ML-r²SCAN+rVV10 with HSE06 band edges gives the argon(100)/Ba3In2O6(001) heterojunction, lattice match 2 an Ev(Ar) - Ev(Ba3In2O6) of -5.9 eV.
an ML model of a dielectric-dependent hybrid + SOC predicts that the interface of BaZr0.5Hf0.5O3 with PbTi0.5Zr0.5O3 on a (001) KNbO3 substrate (remark: this method failed a lab check) has an Ev(BaHf0.5Zr0.5O3) - Ev(PbZr0.5Ti0.5O3) of -1.3 eV.
ML-DFT (r2SCAN) gives RuOsSrK2O7 (space group No. 4) an effective hole mass of 11 m₀.
ML-DFT (PBEsol) gives gallium lithium telluride (Ga2LiTe) (space group No. 123) a bulk modulus of 42 GPa.
ML-hybrid DFT (HSE06) predicts that NiCoMg4Se4O14 (space group No. 2) has an ε∞ of 3.2.
ML-r²SCAN+rVV10 gives LaInTe3 (space group Ama2) (remark: without LO-TO splitting) a highest-frequency Γ mode without LO–TO splitting of 179 cm⁻¹.
ML-DFT (r2SCAN) gives a (111) slab of yttrium copper selenide (Y3CuSe2) (space group No. 12) a work function Φ of 2.9 eV.
ML-DD-RSH-CAM gives Sb replacing N in C7H7IN2O3 (space group No. 2) (remark: further charges may be stable) a trap level Et − Ev (0/-) of 3.3 eV.
ML-r²SCAN+U gives potassium molybdenum oxide (K3MoO4) (space group No. 121) an effective hole mass of 9 m₀.
ML-r²SCAN+rVV10 predicts that titanium nitride (001) deposited on strontium molybdate (001) (remark: this method failed a lab check) has an ideal work of separation of 0.9 J/m².
ML-DFT (r2SCAN) gives amorphous Zn42Si29Al17Sn12 oxide (remark: a learned potential made the glass) an εs of 9.
ML-DFT (r2SCAN) predicts that ruthenium rhodium copper silicide (RuRhCuSi) (space group No. 216) has an orientation-averaged linear expansion coefficient α(300 K) of 9 10⁻⁶/K.
ML-r²SCAN with HSE06 band edges predicts that Mg replacing Al in β-AlF3 (growth conditions giving the lowest defect formation energy) (remark: further charges may be stable) has an E_form (EF at midgap) of -0.8 eV.
an ML model of a dielectric-dependent hybrid + SOC gives the interface of Ca0.5Sr0.5HfO3 with Sr0.5Pb0.5Hf0.75Sn0.25O3 on a (001) GdScO3 substrate (remark: this method failed a lab check) an Ev(Sr0.5Ca0.5HfO3) - Ev(Sr0.5Pb0.5Hf0.75Sn0.25O3) of -1.1 eV.
ML-r²SCAN with HSE06 band edges gives F replacing O in praseodymium bismuth oxide (PrBiO3) (space group No. 161) (growth conditions giving the lowest defect formation energy) (remark: further charges may be stable) an E_form (EF at midgap) of 0.3 eV.
ML-r²SCAN and HSE06 gives Ca6PbO8 (space group Fm-3m) a static k value of 11.
ML-r²SCAN+rVV10 with HSE06 band edges gives the LuMg(100)/strontium telluride (100) interface (remark: this method failed a lab check) an n-type Schottky barrier height of 0.1 eV.
an ML model of a dielectric-dependent hybrid + SOC predicts that the interface of PbSn0.75Zr0.25O3 with La0.5Y0.5Sc0.5Lu0.5O3 on a (001) La0.5Bi0.5GaO3 substrate (remark: this method failed a lab check) has an Ev(PbZr0.25Sn0.75O3) - Ev(La0.5Y0.5Sc0.5Lu0.5O3) of 0.2 eV.
ML-r²SCAN+rVV10 gives PdRb2Br5Cl (space group No. 107) an effective hole mass of 1.3 m₀.
ML-r²SCAN+rVV10 predicts that Ia-3 Tm2O3(110) on Cmc21 Bi2SiO5(110) (remark: this method failed a lab check) has an ideal work of separation of 2.0 J/m².
ML-r²SCAN+rVV10 predicts that monolayer PtTe2 on Zr(0001) has an unrelaxed separation energy per unit area of 2.2 J/m².
ML-DFT (r2SCAN) predicts that the (100) surface of SmCoSi3 (space group I4mm) has a work function Φ of 4.1 eV.
ML-r²SCAN+rVV10 predicts that a (121) slab of Ga3Al intermetallic (space group No. 59) has a work function Φ of 4.2 eV.
ML-DFT (r2SCAN) predicts that Sr8La2Zn17Rh14 intermetallic (space group No. 25) has a plasma frequency ωp of 2.6 eV.
ML-DFT (r2SCAN) predicts that melt-quenched amorphous Fe77B17W6 (remark: a learned potential made the glass; the modulus is about 15% above a fully relaxed glass's) has an elastic modulus (E) of 172 GPa.
ML-hybrid DFT (HSE06) predicts that a (10-1)-oriented Ni5Te4O12Br2 surface (space group No. 15) (from the bulk band edges) has an ionization potential of 6.8 eV.
an ML model of a dielectric-dependent hybrid + SOC predicts that the interface of strontium stannate with lead hafnate on a (001) KTaO3 substrate (remark: this method failed a lab check) has an Ec(PbHfO3) - Ec(SrSnO3) of -0.1 eV.
ML-DFT (r2SCAN) gives calcium molybdenum oxide (Ca2MoO5) (space group No. 62) a bulk modulus of 112 GPa.
ML-r²SCAN+rVV10 predicts that glassy 60.1ZrO2-29.4Nb2O5-10.5Al2O3 (mol%) (remark: a learned potential made the glass) has an energy of formation of -3.2 eV/atom.
ML-DFT (r2SCAN) predicts that CoLa2GeN (space group No. 11) has a formation energy per atom of -0.9 eV/atom.
ML-HSE06 + SOC gives Al0.875Ga0.125As0.0625Sb0.9375/Al0.9375Ga0.0625As0.5625Sb0.4375 on GaSb(001) (remark: this method failed a lab check) an Ev(Al0.875Ga0.125As0.0625Sb0.9375) - Ev(Al0.9375Ga0.0625As0.5625Sb0.4375) of 0.2 eV.
ML-hybrid DFT (HSE06) predicts that Ti3HSiO (space group No. 63) has an estimated electronic band gap of 0.0 eV.